Machine-learning estimates.

orthorhombic Sr2Pt2In (Immm, No. 71); ML-r2SCAN; ħω_p (intraband, unscreened) 4.23 eV
Ca4Ga3Al (Pmm2); ML-r2SCAN; ħω_p (intraband, unscreened) 3.85 eV
hexagonal SrSc6CuIrRh5 (P-6m2, No. 187); ML-r2SCAN; ħω_p (intraband, unscreened) 3.41 eV
Nb3CSb (Cmcm); ML-r2SCAN; ħω_p (intraband, unscreened) 3.61 eV
La2Ni3CuGa4 (P-4m2); ML-r2SCAN; ħω_p (intraband, unscreened) 4.27 eV
monoclinic SrYZn10Cu2Si4 (Cm, No. 8); ML-r2SCAN; ħω_p (intraband, unscreened) 3.89 eV
rhombohedral Pd3Sn2O2 (R-3m, No. 166); ML-r2SCAN; ħω_p (intraband, unscreened) 3.29 eV
hexagonal Ti2CoGe (P6_3/mmc, No. 194); ML-r2SCAN; ħω_p (intraband, unscreened) 2.71 eV
Sr2Pt4GeSb3 (P-4m2); ML-r2SCAN; ħω_p (intraband, unscreened) 4.55 eV
tetragonal SrZn2SnGe (I4mm, No. 107); ML-r2SCAN; ħω_p (intraband, unscreened) 3.67 eV
tetragonal Pd6AgGa (P4/mmm, No. 123); ML-r2SCAN; ħω_p (intraband, unscreened) 5.44 eV
orthorhombic Sc4Ti3Sn (Imm2, No. 44); ML-r2SCAN; ħω_p (intraband, unscreened) 1.79 eV